Estimates for ideal, clean interfaces

Compound & Theory & Remark & Work of separation W$_{sep}$ [J/m2] \\
\hline
tetragonal V$_8$N(110)/cubic SrZrO$_3$(100) & ML-r2SCAN+rVV10 & this method failed a lab check: work of separation & 2.5 \\
orthorhombic CaAg(010)/fcc Pt(110) & ML-r2SCAN+rVV10 & - & 3.8 \\